Estimated by a model fitted to DFT

crystal	method	remark	work of separation [J/m²]
Fm-3m NiSi2(110) on P63/mmc Hf(0001)	ML-predicted r²SCAN+rVV10	-	3.8
Fm-3m Ag(100) on P-3m1 Ag2BaS2(0001)	ML-predicted r²SCAN+rVV10	this method failed a lab check: work of separation	1.2
cubic MgSe(100)/antiperovskite K3OI(100)	ML-predicted r²SCAN+rVV10	-	1.1
Pm-3m LaMg(100) on I4/mmm SrGa4(112)	ML-predicted r²SCAN+rVV10	-	1.8
rutile IrO2(101)/tetragonal TiH2(101)	ML-predicted r²SCAN+rVV10	-	4.3
P-6m2 WN(0001) on P4/mbm YB4(001)	ML-predicted r²SCAN+rVV10	-	4.7
cubic SrF2(110)/monoclinic HfS3(001)	ML-predicted r²SCAN+rVV10	-	0.3
WC-type MoP(10-11)/orthorhombic CaTi2O4(010)	ML-predicted r²SCAN+rVV10	-	2.2